Estimates, from a fitted model

# ML-estimated energy gap [eV]; ML-estimated thermal conductivity k [W m⁻¹ K⁻¹]
AgAu4BrO6 | 1.56, 2.5
Tl₂Bi₉S₁₁ | 0.67, 0.64
Ba₂LaSe₆Ag₅ | 1.60, 0.42
Ge0.9Ru0.1F4 | 3.75, 2.5
Ba₂LaInSe₅ | 2.31, 0.66
Cu0.32Bi1.96Sb0.04Se3 | 0.67, 0.65
KCdRuO₃F | 1.55, 2.0
Zn₀.₉Cd₀.₁As | 0.89, 1.5